Approximate values from a learned model for known or invented materials (not calculations).

## LiCa2LaS4 (P2/m)
ML-r2SCAN+rVV10 results
predicted band gap Eg: 2.09 eV

## Ni3Zn2MgO8 (R-3m)
ML-r2SCAN+U results
predicted band gap Eg: 0.00 eV

## TlAgH2Cl4 (I422)
ML-r2SCAN+rVV10 results
predicted band gap Eg: 3.38 eV

## Ce2Te3 (P63mc)
ML-r2SCAN+D4 results
predicted band gap Eg: 0.57 eV

## CdPd6CaC (P4mm)
ML-r²SCAN results
predicted band gap Eg: 0.00 eV

## Ba8Zn3FeMo4O24 (P1)
ML-r2SCAN+U results
predicted band gap Eg: 1.14 eV

## Ga3Y2Si (Pmm2)
ML-r²SCAN results
predicted band gap Eg: 0.00 eV

## In2GeTe (I-42d)
ML-r2SCANh results
predicted band gap Eg: 0.64 eV